Task: estimate the ML-r2SCAN result for Sc₇Ir₆B₈ in P6/m.
Answer: shear modulus μ 102 GPa

Task: estimate the ML-r2SCAN+rVV10 result for non-crystalline silicon phosphorus oxynitride (Si₀.₉₁P₀.₀₉O₀.₈₁₈N₀.₈₁₈) (remark: a learned potential made the glass).
Answer: formation energy -1.9 eV/atom

Q: What does ML-r2SCAN give for MgHf₂O₅ in Cmcm (for T = 300 K)?
A: The kL (no isotope scattering) is 10 W m-1 K-1.

Q: What does ML-r2SCAN+rVV10 with HSE06 band edges give for the orthorhombic MgB₄(100)/cubic CaSe(100) interface?
A: The VBO (film − the substrate) is 2.3 eV.